calcium telluride [P63mc], neutral tellurium vacancy defect (VTe), under tellurium-rich conditions by ML-r2SCAN+rVV10 -> E_form 4.40 eV
NdCuO2 [P4/mmm], neutral oxygen vacancy defect (VO), under oxygen-rich conditions by ML-DFT-r2SCAN -> E_form 4.05 eV
Cr2GeO4 [P4122], neutral O vacancy, O-rich by ML-DFT-r2SCAN -> E_form 4.31 eV
Ca3Ti2O7 [Fmm2], neutral oxygen vacancy defect (VO), under oxygen-rich conditions by ML-DFT-r2SCAN -> E_form 5.43 eV
Y3Hf4N8 [C2/m], neutral hafnium vacancy defect (VHf), under hafnium-rich conditions by ML-DFT-r2SCAN -> E_form 5.68 eV
Ca2NbN2 [P-3m1], neutral nitrogen vacancy defect (VN), under nitrogen-rich conditions by ML-DFT-r2SCAN -> E_form 3.44 eV
AgBS2 [I-42d], neutral Ag vacancy, Ag-rich by ML-DFT-r2SCAN -> E_form 0.60 eV
CsBeVS3 [P63/mmc], neutral Be vacancy, Be-rich by ML-DFT-r2SCAN -> E_form 2.34 eV
W9C [C2/m], neutral tungsten vacancy defect (VW), under tungsten-rich conditions by ML-DFT-r2SCAN -> E_form 2.55 eV
La4SnN3 [P63/mmc], neutral tin vacancy defect (VSn), under tin-rich conditions by ML-DFT-r2SCAN -> E_form 1.75 eV
NbVGaC [P-3m1], neutral niobium vacancy defect (Va_Nb), under niobium-rich conditions by ML-DFT-r2SCAN -> E_form 3.60 eV
Pu4Ge3Si [P21/m], neutral plutonium vacancy defect (VPu), under plutonium-rich conditions by ML-DFT-r2SCAN -> E_form 2.58 eV